# Machine-learning estimates for real and hypothetical materials

Calculations on β-Al0.25In0.5Ga1.25O3/β-Al0.75Ga1.25O3 on β-AlGaO3(001) with an ML model of a dielectric-dependent hybrid with spin–orbit coupling (remark: this method failed a lab check) yield an Ev(β-Al0.25In0.5Ga1.25O3) - Ev(β-Al0.75Ga1.25O3) of 0.35 eV. Calculations on a titanium (10-11)/zinc aluminum selenide (100) stack with ML-r2SCAN+rVV10 with HSE06 band edges (remark: this method failed a lab check) yield an Ec − EF at the interface of 1.39 eV. Calculations on Cd3ZnP2H8I10 in R-3m with ML-r2SCAN+rVV10 yield a conduction-band effective mass of 0.43 m_e. With ML-r2SCAN+rVV10, we obtain for Cmcm YSi(111) on I4/mmm CaO2(001), fit 2 (remark: this method failed a lab check) an ideal work of separation of 5.89 J/m2. With ML-r2SCAN, we obtain for a-Si:H (41 at.% H, mass density 2.074 g cm⁻³) (remark: a learned potential made the glass) a DC dielectric constant of 11.7. With ML-r2SCAN, we obtain for the (100) surface of Rh12V3AlTi6Hf2 in Amm2 a surface energy σ of 2.12 J/m2. With ML-r2SCAN and HSE06, we obtain for MgCa2F6 in Pnnm an εs of 5.90. With ML-r2SCAN+rVV10, we obtain for amorphous Hf57Sc26Si17 oxynitride with 59% N (remark: a learned potential made the glass) an E of 158 GPa. With ML-r2SCAN, we obtain for an amorphous SiO2/HfO2 stack with an oxide layer whose cations are 75% lanthanum and 25% thallium (remark: a learned potential made the glass; this method failed a lab check; the HfO2 is largely crystalline) a shift in threshold voltage of -0.785 V. With ML-r2SCAN, we obtain for the (0001) surface of OsTlLiCl6 in P-31c an ionization energy of 5.57 eV. Calculations on a divanadium carbide/silicon (110) stack, with interfacial P with ML-r2SCAN yield a specific interface energy γi of 0.98 J/m2. With ML-r2SCAN+U, we obtain for VFeIn2F6 in I4/mmm a predicted electronic band gap of 1.11 eV. Calculations on Pm-3m CuAu3(110) on F-43m CdS(110), fit 3 with ML-r2SCAN+rVV10 with HSE06 band edges (remark: this method failed a lab check) yield an Ec − EF at the interface of 0.40 eV. Calculations on SnCd4Ge3N8 in C2/c with ML-r2SCAN yield an εs of 13.2. With ML-r2SCAN, we obtain for Al3IrLa3Ge2 in P-62m a ħω_p of 2.45 eV. Calculations on Ni3Mn3La6Li2O20 in P21/c with ML-r2SCAN+U yield an elastic shear modulus of 78 GPa. Calculations on Mg3Rh4Ca in Pmmm with ML-r2SCAN yield an elastic shear modulus of 52 GPa. Calculations on the neutral point defect V(N) in ScMn4N5 in Immm (N-rich) with ML-PBEsol yield a formation energy of 0.42 eV. With ML-r2SCAN+rVV10, we obtain for AgYP2Se6 in P-31c (remark: without LO-TO splitting) a highest phonon wavenumber at q = 0 (without LO–TO splitting) of 464 cm⁻¹. Calculations on the point defect Mg(Nd) in neodymium phosphide (NdP) in P63mc with ML-r2SCAN with HSE06 band edges (remark: further charges may be stable; 4f levels left out) yield an E(0/−) - E_VBM of 0.07 eV. With ML-r2SCAN, we obtain for K2Ca(HfO3)2 in R-3m (at 300 K) an isotopically pure κph of 6.5 W/(m·K). With ML-r2SCAN, we obtain for Cu22Ga21Al3Ti5Ta7 in Cc an elastic shear modulus of 78 GPa. Calculations on Sr2CoPoO6 in P21/c with ML-r2SCAN+U yield a bulk modulus B of 130 GPa. Calculations on double-layer SrI2(H2O)2 with ML-r2SCAN+rVV10 (remark: this method failed a lab check) yield a W_sep of 0.408 J/m2.